Surrogate-model predictions

[estimated r2SCAN meta-GGA] SiC [F-43m], W migration by the interstitial mechanism, 3C, charge 0: migration barrier = 2.13 eV
[surrogate HSE06 hybrid DFT] monoclinic hafnium oxide [#14], N–Ni complex (N_O–Ni_i) (remark: shallow levels aren't counted): (4+/3+) transition level below the conduction band = 4.76 eV
[ML-estimated r2SCAN meta-GGA] yttrium oxyfluoride [#166], S interstitial migration, rhombohedral, 2- charge state: migration barrier = 1.57 eV
[ML-HSE06 hybrid DFT] ceria (CeO2) [#225], Zn–Li complex (Zn_Ce–Li_i): complex binding energy (isolated defects minus complex) for neutral defects = 3.52 eV
[ML-r2SCAN meta-GGA] titanium dioxide [#141], Ta interstitial migration, anatase, 3+ charge state: migration barrier = 1.84 eV
[estimated HSE06 hybrid DFT] beta-silicon nitride [#176], Zr–O complex (Zr_Si–O_i): complex binding energy (isolated defects minus complex) for E_F at midgap = 1.25 eV
[ML-estimated HSE06 hybrid DFT] germanium, C–Ca complex (C_Ge–Ca_Ge): complex binding energy (isolated defects minus complex) for neutral defects = 1.05 eV
[estimated HSE06 hybrid DFT] gallium nitride, La–vacancy complex (La_Ga–V_Ga) (remark: shallow levels aren't counted): (2+/+) double donor level above the valence band = 0.41 eV
[ML-predicted HSE06 hybrid DFT] Si2N2O [Cmc21], Be on Si's site next to interstitial vanadium (V, which isn't a vacancy) (remark: shallow levels aren't counted): (-/2-) double acceptor level above the valence band = 6.22 eV
[ML-estimated r2SCAN meta-GGA] magnesium oxide, vacancy-assisted diffusion of substitutional As on O sites, 1+ charge state: migration barrier = 3.14 eV
[ML-r2SCAN meta-GGA] indium oxide [#206], vacancy-assisted diffusion of substitutional Mn on In sites, bixbyite, 1+ charge state: migration barrier = 2.89 eV
[estimated HSE06 hybrid DFT] zinc-blende GaP [F-43m], Se on P's site next to interstitial Na (remark: shallow levels aren't counted): (2+/0) transition level above the valence band = 2.09 eV
[surrogate HSE06 hybrid DFT] tetragonal SrTiO3 [I4/mcm], In on Sr's site next to W on Ti's site (remark: shallow levels aren't counted): (+/0) donor level above the valence band = 3.35 eV
[ML-estimated HSE06 hybrid DFT] alpha-quartz silica [#154], P–O complex (P_O–O_i) (remark: shallow levels aren't counted): (0/-) acceptor level above the valence band = 4.72 eV
[surrogate HSE06 hybrid DFT] β-gallium oxide, Ca–La complex (Ca_Ga–La_Ga) (remark: shallow levels aren't counted): (0/-) acceptor level above the valence band = 1.03 eV
[ML-HSE06 hybrid DFT] monoclinic ZrO2 [P21/c], Sc on Zr's site next to interstitial O (remark: shallow levels aren't counted): (-/3-) transition level above the valence band = 2.68 eV
[ML-estimated r2SCAN meta-GGA] ZnTe [F-43m], F migration by the vacancy mechanism, zinc-blende, on Te's site, paired with a vacancy of Te, charge -1: migration barrier = 2.04 eV
[ML-estimated HSE06 hybrid DFT] alpha-alumina, Na–N complex (Na_Al–N_i) (remark: shallow levels aren't counted): (-/2-) double acceptor level above the valence band = 3.95 eV
[ML-predicted HSE06 hybrid DFT] zinc selenide, Br interstitial migration, 3+ charge state: migration barrier = 1.03 eV
[ML-HSE06 hybrid DFT] InGaZnO4 [P2/m], In on Ga's site next to Y on Ga's site, an ordered alloy (remark: shallow levels aren't counted): (+/0) donor level above the valence band = 0.15 eV
[estimated HSE06 hybrid DFT] zinc blende GeSi, vacancy–Cu complex (V_Ge–Cu_i), atomically ordered alloy (remark: shallow levels aren't counted): (0/-) acceptor level above the valence band = 0.37 eV
[surrogate HSE06 hybrid DFT] zircon-type hafnium silicate, Ta–vacancy complex (Ta_Si–V_Hf): complex binding energy (isolated defects minus complex) for Ta_Si^0 + V_Hf^4- ⇌ (Ta_Si-V_Hf)^4- = 0.88 eV
[ML-predicted HSE06 hybrid DFT] 2H-tungsten disulfide, Na–Li complex (Na_W–Li_i): complex binding energy (isolated defects minus complex) for Na_W^- + Li_i^+ ⇌ (Na_W-Li_i)^0 = 0.89 eV
[surrogate HSE06 hybrid DFT] cubic boron nitride, Ca–Si complex (Ca_B–Si_B): complex binding energy (isolated defects minus complex) for Ca_B^- + Si_B^+ ⇌ (Ca_B-Si_B)^0 = 0.69 eV
[ML-predicted r2SCAN meta-GGA] tantalum nitride [#187], vacancy-assisted diffusion of substitutional B on Ta sites, WC-type: migration barrier = 3.31 eV
[estimated HSE06 hybrid DFT] zinc-blende InP [F-43m], Ag on In's site next to interstitial Mn: complex binding energy (isolated defects minus complex) for Ag_In^- + Mn_i^+ ⇌ (Ag_In-Mn_i)^0 = 1.56 eV
[ML-predicted r2SCAN meta-GGA] tin dioxide [#136], vacancy-assisted diffusion of substitutional C on O sites, rutile, 2+ charge state: migration barrier = 2.09 eV
[surrogate r2SCAN meta-GGA] tin monoxide [#129], Br interstitial migration, tetragonal, 1+ charge state: migration barrier = 0.8 eV
[estimated r2SCAN meta-GGA] gallium arsenide, Hf interstitial migration, 2+ charge state: migration barrier = 1.74 eV
[ML-predicted HSE06 hybrid DFT] HZO [#7], Y–vacancy complex (Y_Zr–V_Hf), atomically ordered alloy (remark: shallow levels aren't counted): (+/0) donor level above the valence band = 0.71 eV
[ML-predicted HSE06 hybrid DFT] cadmium telluride, C–Ni complex (C_Cd–Ni_i): complex binding energy (isolated defects minus complex) for C_Cd^2+ + Ni_i^0 ⇌ (C_Cd-Ni_i)^2+ = 0.36 eV
[ML-estimated HSE06 hybrid DFT] zinc oxide, Mg–Zr complex (Mg_Zn–Zr_Zn): complex binding energy (isolated defects minus complex) for neutral defects = 0.02 eV